Surrogate-model predictions for real and hypothetical materials (not calculations).

ML-r²SCAN run on a-SiMgON (27.7 at.% Si, 9.7 at.% Mg, 57.6 at.% O and 5 at.% N) (remark: a learned potential made the glass) finished: formation energy E_f = -2.73 eV atom⁻¹
ML-r²SCAN+D3 run on amorphous Si50Ga12S38 (remark: a learned potential made the glass) finished: formation energy E_f = -0.37 eV atom⁻¹
ML-r²SCAN+D3 run on amorphous Y19As19Se41Te21 (remark: a learned potential made the glass) finished: formation energy E_f = -0.52 eV atom⁻¹
ML-r²SCAN+D3 run on amorphous Sb19Si8S66Se7 (remark: a learned potential made the glass) finished: formation energy E_f = -0.19 eV atom⁻¹
ML-r²SCAN run on amorphous silicon magnesium titanium oxide (Mg/(Si+Mg+Ti) = 0.28, Ti/(Si+Mg+Ti) = 0.1) (remark: a learned potential made the glass) finished: formation energy E_f = -2.94 eV atom⁻¹
ML-r²SCAN run on amorphous silicon scandium oxide (Si0.85Sc0.15O1.925) (remark: a learned potential made the glass) finished: formation energy E_f = -3.00 eV atom⁻¹
ML-r²SCAN run on amorphous As58Ti42 oxide (remark: a learned potential made the glass) finished: formation energy E_f = -2.30 eV atom⁻¹
ML-r²SCAN+D3 run on a-Te-Ge-Se (12 at.% Ge and 4 at.% Se, balance Te) (remark: a learned potential made the glass) finished: formation energy E_f = 0.09 eV atom⁻¹
ML-r²SCAN run on amorphous Al55Si45 oxynitride with 37% N (remark: a learned potential made the glass) finished: formation energy E_f = -2.26 eV atom⁻¹
ML-r²SCAN run on amorphous silicon lanthanum magnesium oxide (La/(Si+La+Mg) = 0.35, Mg/(Si+La+Mg) = 0.06) (remark: a learned potential made the glass) finished: formation energy E_f = -3.23 eV atom⁻¹
ML-r²SCAN+D3 run on amorphous As46Se54 (remark: a learned potential made the glass) finished: formation energy E_f = -0.01 eV atom⁻¹
ML-r²SCAN run on a-LaSiYTaON (21 at.% La, 9.7 at.% Si, 6.5 at.% Y, 3.2 at.% Ta, 41.1 at.% O and 18.5 at.% N) (remark: a learned potential made the glass) finished: formation energy E_f = -2.80 eV atom⁻¹
ML-r²SCAN run on a-AlTiON (24.9 at.% Al, 14 at.% Ti, 52.5 at.% O and 8.6 at.% N) (remark: a learned potential made the glass) finished: formation energy E_f = -2.77 eV atom⁻¹
ML-r²SCAN+D3 run on a-S-Se-Sb-Ge (20 at.% Se, 9 at.% Sb and 5 at.% Ge, balance S) (remark: a learned potential made the glass) finished: formation energy E_f = -0.01 eV atom⁻¹
ML-r²SCAN+D3 run on a-S-As-Si (13 at.% As and 10 at.% Si, balance S) (remark: a learned potential made the glass) finished: formation energy E_f = -0.17 eV atom⁻¹
ML-r²SCAN run on amorphous As76Ti24 oxide (remark: a learned potential made the glass) finished: formation energy E_f = -2.09 eV atom⁻¹
ML-r²SCAN run on amorphous lanthanum aluminum silicon oxide (Al/(La+Al+Si) = 0.41, Si/(La+Al+Si) = 0.14) (remark: a learned potential made the glass) finished: formation energy E_f = -3.39 eV atom⁻¹
ML-r²SCAN+D3 run on a-Se-Ga-Te-Si (31 at.% Ga, 22 at.% Te and 8 at.% Si, balance Se) (remark: a learned potential made the glass) finished: formation energy E_f = -0.40 eV atom⁻¹
ML-r²SCAN run on amorphous silicon magnesium lanthanum tantalum oxide (Mg/(Si+Mg+La+Ta) = 0.35, La/(Si+Mg+La+Ta) = 0.09, Ta/(Si+Mg+La+Ta) = 0.06) (remark: a learned potential made the glass) finished: formation energy E_f = -3.01 eV atom⁻¹
ML-r²SCAN run on a-AlYON (33.5 at.% Al, 7.9 at.% Y, 51.6 at.% O and 7 at.% N) (remark: a learned potential made the glass) finished: formation energy E_f = -2.98 eV atom⁻¹
ML-r²SCAN run on amorphous Sb61Al34Ti5 oxide (remark: a learned potential made the glass) finished: formation energy E_f = -2.25 eV atom⁻¹
ML-r²SCAN run on amorphous gallium magnesium oxide (Ga0.83Mg0.17O1.415) (remark: a learned potential made the glass) finished: formation energy E_f = -2.33 eV atom⁻¹
ML-r²SCAN+D3 run on a-Si-Te-Ge (38 at.% Te and 23 at.% Ge, balance Si) (remark: a learned potential made the glass) finished: formation energy E_f = 0.05 eV atom⁻¹
ML-r²SCAN+D3 run on a-Se-Ge-Sb (27 at.% Ge and 6 at.% Sb, balance Se) (remark: a learned potential made the glass) finished: formation energy E_f = -0.17 eV atom⁻¹